LaSc0.25Ga0.75O3/Y0.5Bi0.5Sc0.25Lu0.75O3 heterojunction, pseudomorphic on SrZr0.75Hf0.25O3(001); an ML model of a dielectric-dependent hybrid + spin-orbit coupling (remark: this method failed a lab check); valence-band offset (LaGa0.75Sc0.25O3 minus Y0.5Bi0.5Sc0.25Lu0.75O3): -0.90 eV
β-Al0.5In0.25Ga1.25O3/β-Al0.75Ga1.25O3 on β-Al1.5Ga0.5O3(010); an ML model of a dielectric-dependent hybrid + spin-orbit coupling (remark: this method failed a lab check); valence-band offset (β-Al0.5In0.25Ga1.25O3 minus β-Al0.75Ga1.25O3): 0.16 eV
SrZrO3/Sr0.5Pb0.5Zr0.75Ti0.25O3 heterojunction, pseudomorphic on PrScO3(001); an ML model of a dielectric-dependent hybrid + spin-orbit coupling (remark: this method failed a lab check); valence-band offset (SrZrO3 minus Sr0.5Pb0.5Zr0.75Ti0.25O3): -1.38 eV
CaSnO3/NaSbO3 heterojunction, pseudomorphic on Ba0.5Sr0.5TiO3(001); an ML model of a dielectric-dependent hybrid + spin-orbit coupling (remark: this method failed a lab check); valence-band offset (CaSnO3 minus NaSbO3): -0.05 eV
Y0.5Bi0.5Al0.25In0.75O3/SrZrO3 on Ba0.5Sr0.5HfO3(001); an ML model of a dielectric-dependent hybrid + spin-orbit coupling (remark: this method failed a lab check); valence-band offset (Y0.5Bi0.5Al0.25In0.75O3 minus SrZrO3): 1.17 eV
PbHfO3/Ba0.5Sr0.5Zr0.75Sn0.25O3 heterojunction, pseudomorphic on KSbO3(001); an ML model of a dielectric-dependent hybrid + spin-orbit coupling (remark: this method failed a lab check); valence-band offset (PbHfO3 minus Ba0.5Sr0.5Zr0.75Sn0.25O3): 1.29 eV
SrHfO3/BaTiO3 heterojunction, pseudomorphic on Ba0.5Pb0.5TiO3(001); an ML model of a dielectric-dependent hybrid + spin-orbit coupling (remark: this method failed a lab check); valence-band offset (SrHfO3 minus BaTiO3): -0.81 eV
Pb0.5Ba0.5HfO3/Sr0.5Ca0.5Zr0.5Hf0.5O3 heterojunction, pseudomorphic on PbSnO3(001); an ML model of a dielectric-dependent hybrid + spin-orbit coupling (remark: this method failed a lab check); valence-band offset (Ba0.5Pb0.5HfO3 minus Sr0.5Ca0.5Zr0.5Hf0.5O3): 0.92 eV
β-Ga1.5Al0.5O3/β-In0.5Al1.5O3 heterojunction, pseudomorphic on β-Al0.75In0.25GaO3(−201); an ML model of a dielectric-dependent hybrid + spin-orbit coupling (remark: this method failed a lab check); valence-band offset (β-Al0.5Ga1.5O3 minus β-Al1.5In0.5O3): 0.04 eV
BaTiO3/Ba0.5Sr0.5Sn0.25Ti0.75O3 heterojunction, pseudomorphic on AgTa0.25Nb0.75O3(001); an ML model of a dielectric-dependent hybrid + spin-orbit coupling (remark: this method failed a lab check); valence-band offset (BaTiO3 minus Ba0.5Sr0.5Sn0.25Ti0.75O3): 0.34 eV
KTaO3/KNb0.75Ta0.25O3 heterojunction, pseudomorphic on LaIn0.5Lu0.5O3(001); an ML model of a dielectric-dependent hybrid + spin-orbit coupling (remark: this method failed a lab check); valence-band offset (KTaO3 minus KTa0.25Nb0.75O3): -0.13 eV
Ba0.5Ca0.5Zr0.75Ge0.25O3/KNbO3 heterojunction, pseudomorphic on SrTiO3(001); an ML model of a dielectric-dependent hybrid + spin-orbit coupling (remark: this method failed a lab check); valence-band offset (Ba0.5Ca0.5Zr0.75Ge0.25O3 minus KNbO3): -0.20 eV
SrZr0.5Sn0.5O3/Ba0.5Pb0.5Hf0.75Ge0.25O3 on PbSnO3(001); an ML model of a dielectric-dependent hybrid + spin-orbit coupling (remark: this method failed a lab check); valence-band offset (SrZr0.5Sn0.5O3 minus Ba0.5Pb0.5Hf0.75Ge0.25O3): -1.05 eV
KNbO3/AgTaO3 heterojunction, pseudomorphic on BaSnO3(001); an ML model of a dielectric-dependent hybrid + spin-orbit coupling (remark: this method failed a lab check); valence-band offset (KNbO3 minus AgTaO3): -0.17 eV
KSb0.5Nb0.5O3/BaSnO3 heterojunction, pseudomorphic on KNb0.5Sb0.5O3(001); an ML model of a dielectric-dependent hybrid + spin-orbit coupling (remark: this method failed a lab check); valence-band offset (KNb0.5Sb0.5O3 minus BaSnO3): 0.20 eV
CaHf0.25Zr0.75O3/Pb0.5Ba0.5TiO3 heterojunction, pseudomorphic on PbSn0.5Ti0.5O3(001); an ML model of a dielectric-dependent hybrid + spin-orbit coupling (remark: this method failed a lab check); valence-band offset (CaZr0.75Hf0.25O3 minus Ba0.5Pb0.5TiO3): -1.30 eV